Estimated by a model fitted to DFT

Compound & Theory & Work per unit area to separate the interface into two free surfaces [J/m²] \\
\hline
LuMg(111)/Mo(111) interface & ML-predicted r²SCAN+rVV10 & 3.6 \\
Ni3C(10-14)/BaPd(010) interface & ML-predicted r²SCAN+rVV10 & 2 \\